Machine-learning estimates for materials that may not exist (not calculations)

[ML-r2SCAN+rVV10] cubic CuI(110) deposited on CuGaSe2(110) (remark: this method failed a lab check): interface separation energy = 0.5 J m-2
[ML-r2SCAN+rVV10] amorphous In59Lu41 oxide (remark: a learned potential made the glass): density ρ = 7.9 g/cc
[ML-r2SCAN+rVV10 with HSE06 band edges] 1L WSSe (S side down)/Fe(110) interface (remark: this method failed a lab check): n-type Schottky barrier height = 0.6 eV
[ML-r2SCAN] W3Ta/a-SiO2 gate stack (remark: a learned potential made the glass; this method failed a lab check): effective metal work function = 4.1 eV
[ML-r2SCAN+rVV10 with HSE06 band edges] Ba(110)/sinoite-type Si2N2O(010) interface: n-type Schottky barrier height = 3.2 eV
[ML-PBEsol] InSiY (#129): elastic shear modulus = 31 GPa
[ML-r2SCAN+rVV10] AlSiSe3 bilayer (remark: this method failed a lab check): separation work = 0.25 J m-2
[ML-r2SCAN, quasi-harmonic to first order] InN2Y3 (#194): direction-averaged linear expansion coefficient αL(300 K) computed with the r2SCAN functional = 9 ×10⁻⁶ K⁻¹